* cubic SrN₂O₆(100) on a tetragonal Pb₂ZrTiO₆(110) [perovskite (100)] substrate: ML-r²SCAN+rVV10 with HSE06 band edges valence band offset Ev(SrN₂O₆) − Ev(Pb₂ZrTiO₆) -2.9 eV
* trigonal Ge₂As₂Te₅(0001) on a HfO₂(100) [Pca2₁] substrate: ML-r²SCAN+rVV10 with HSE06 band edges valence band offset Ev(Ge₂As₂Te₅) − Ev(HfO₂) 3.5 eV
* cubic Mg₂GeO₄(110) on a cubic InAs(110) substrate: ML-r²SCAN+rVV10 with HSE06 band edges valence band offset Ev(Mg₂GeO₄) − Ev(InAs) -3.0 eV
* Fm-3m Na2S(111) on P21/c CaTiSiO5(100): ML-r²SCAN+rVV10 with HSE06 band edges valence band offset Ev(Na₂S) − Ev(CaTiSiO₅) 2.5 eV